# Surrogate-model predictions (not simulated directly)

When amorphous Zn–As–S (18 at.% Zn, 48 at.% As and 34 at.% S) is calculated with ML-r2SCAN+rVV10 (remark: a learned potential made the glass), the Young's modulus is 32.0 GPa.
When amorphous Ge–Sb–Se (32 at.% Ge, 36 at.% Sb and 32 at.% Se) is calculated with ML-r2SCAN+rVV10 (remark: a learned potential made the glass), the Young's modulus is 33.0 GPa.